Output of a DFT surrogate for known or invented materials (not simulated directly)

Calculations on the (110) surface of TlSrAgH2S2 in I4mm with ML-r2SCAN meta-GGA yield an ionization potential of 4.8 eV. With ML-r2SCAN meta-GGA, we obtain for a (0001) slab of CaTi2CN2 in P-3m1, no. 164 a workfunction of 2.6 eV. Calculations on Si10Te3Se87 glass with an ML model of a learned potential yield a density of 3.9 g/cm³. With ML-r2SCAN meta-GGA, we obtain for a neutral Se vacancy in YAgSe2 in P-3m1 (Se-rich) a defect formation energy of 2.9 eV. Calculations on the Mg-Au-In compound Mg3Au4In7 in C2/m, no. 12 with ML-r2SCAN meta-GGA yield an unscreened plasma frequency of 5.6 eV. Calculations on the BaSO4(100) (baryte structure)/Cu(111) interface with ML-r2SCAN+rVV10 with HSE06 band edges yield an electron Schottky barrier of 3.3 eV. With ML-r2SCAN with HSE06 band edges, we obtain for the Al interstitial (Al_{i}) in CaGeO3 in P-1, no. 2 (growth conditions giving the lowest defect formation energy) (remark: further charges may be stable) a formation energy with the Fermi level at midgap of 1.5 eV. Calculations on SrCaNiWO6 in Pc, no. 7 with ML-HSE06 hybrid DFT yield an estimated E_g of 4.5 eV. Calculations on nickel vanadium oxide (Ni7V16O48) in P-1, no. 2 with ML-HSE06 hybrid DFT yield an estimated E_g of 1.1 eV. With ML-r2SCAN meta-GGA, we obtain for NdSi3O9·3H2O in P-6, no. 174 an ε_s of 7. Calculations on migration of the O vacancy in C11H19NO in P2_1, no. 4 (ion charge: -2, path: the easiest) with ML-r2SCAN on a learned potential's paths yield an activation energy for migration of 1.3 eV. With ML-HSE06 hybrid DFT, we obtain for Ba2Sr2SiGeS8 in P-1, no. 2 an estimated E_g of 3.6 eV.